Estimated by a model fitted to DFT

{"formula": "α-quartz SiO2", "case": "complex of a beryllium atom occupying a silicon site and a V_O vacancy", "xc": "surrogate HSE06", "defect-pair binding energy for Be_Si(-1) + v_O(+2) → Be_Si–v_O(+1) [eV]": 4.19}
{"formula": "HfZrO4", "sg": "Pc", "case": "Ca on Zr's site next to Si on Hf's site, an ordered alloy", "xc": "estimated HSE06", "equilibrium binding energy at the host's own trapped hole's level [eV]": 0.59}
{"formula": "baddeleyite-type HfO2", "case": "La on Hf's site next to interstitial O", "xc": "surrogate HSE06", "binding energy with the Fermi level at the host's own trapped hole's level [eV]": 0.62}
{"formula": "monoclinic ZrO2", "sg": "P21/c", "case": "La_Zr substitution next to Li at a Zr site", "xc": "surrogate HSE06", "complex binding energy, La_Zr(-1) + Li_Zr(+1) → La_Zr–Li_Zr(0) [eV]": 1.45}
{"formula": "4H-SiC", "case": "La_Si-H_i complex", "xc": "ML-predicted HSE06", "binding energy associated with La_Si(+1) + H_i(+1) → La_Si–H_i(+2) [eV]": 0.87}
{"formula": "θ-Al2O3", "case": "1NN complex of a single N atom replacing O with one Mn atom in place of a host Al atom", "xc": "ML-HSE06", "binding energy (positive if they attract) (between neutral defects) [eV]": 0.97}
{"formula": "alpha-GaN", "case": "first-neighbour pair formed by the Ga interstitial and an extra F atom between lattice sites", "xc": "ML-HSE06", "binding energy for all-neutral constituents [eV]": 3.63}
{"formula": "diamond cubic Si", "case": "interstitial Fe beside N on the Si site", "xc": "ML-estimated HSE06", "binding energy (positive if they attract) (N_Si(0) + Fe_i(0) → N_Si–Fe_i(0)) [eV]": 1.31}